Predictions of a model fitted to DFT for materials that may not exist (not calculations):

With ML-r2SCAN+rVV10, we obtain for Ti2N (101) with a CuAu (101) overlayer (remark: this method failed a lab check) a work of separation (WoS) of 2.89 J m⁻².
With ML-r2SCAN+rVV10, we obtain for HfSiO4 (100) with a Mo (110) overlayer (remark: this method failed a lab check) a work of separation (WoS) of 1.38 J m⁻².
With ML-r2SCAN+rVV10, we obtain for Cu(111) on B-ended TiB2(0001) (aluminium diboride structure) (remark: this method failed a lab check) a work of separation (WoS) of 4.05 J m⁻².
Calculations on Li2O (110) with an Al (111) overlayer with ML-r2SCAN+rVV10 (remark: this method failed a lab check) yield a work of separation (WoS) of 1.08 J m⁻².